# Approximate values from a learned model for known or invented materials (not simulated directly)

| Compound | Symmetry | Method | Product of bulk resistivity and mean free path (ρ_0λ) along the optimal axis [×10⁻¹⁶ Ω m²] |
|---|---|---|---|
| Pd₂Ni₃ | Immm, orthorhombic | ML-r2SCAN | 6.26 |
| ordered Ba₀.₂₅Ca₁.₇₅La₂HfNi₂ | P1, triclinic | ML-r2SCAN | 34.8 |
| RuTiF₂ | R3̄m, rhombohedral | ML-r²SCAN+U+rVV10 | 11.8 |
| Hf₆OAs₂ | P6̄2m, hexagonal | ML-r2SCAN | 15.9 |